Estimated by a model fitted to DFT

The +2 state of the interstitial W atom in CdTe (zinc-blende) was studied in ML-predicted r2SCAN, where its migration energy equals 1.08 eV.
Ba(i) with charge +2 in α-Al2O3 was studied in estimated r2SCAN, where its migration barrier equals 3.4 eV.
Within ML-HSE06, interstitially diffusing Pt [0] in YOF (rhombohedral) is found to have a migration barrier of 1.34 eV.
Within ML-HSE06, the +2 state of diffusing Mn interstitials in Si2N2O (Cmc21) (orthorhombic) is found to have a migration barrier of 0.37 eV.
Ge-site P with an adjacent Ge vacancy in the 0 charge state in Ge (Fd-3m) (diamond-cubic) was studied in surrogate HSE06, where its migration barrier equals 1.4 eV.
Interstitial Br [-1] in α-quartz SiO2 was studied in estimated r2SCAN, where its migration barrier equals 0.24 eV.
Co_int^+3 in Si (diamond-cubic) was studied in ML-predicted HSE06, where its migration barrier equals 1.05 eV.
Within ML-estimated r2SCAN, substitutional Li on the C sublattice diffusing with a C vacancy in charge state -3 in diamond is found to have a migration barrier of 6.79 eV.